BaIrHf3 in Fmmm, neutral Ba vacancy, Ba-rich | ML-r²SCAN | E_form: 1.8 eV
Zn4Hg2Se3S6 in I41/amd, neutral Zn vacancy, Zn-rich | ML-r²SCAN+rVV10 | E_form: 3.0 eV